junction between Hg0.0625Mg0.9375S0.6875Se0.3125 and Ge0.34375Si0.65625 on ZnSe(001); ML-HSE06 + SOC (remark: this method failed a lab check); ΔEc (second layer relative to the first layer) -0.33 eV
Tl3Y on a-Al2O3, interfacial oxygen 7 nm⁻²; ML-DFT (r2SCAN) (remark: a learned potential made the glass; this method failed a lab check); effective work function (EWF) 4.57 eV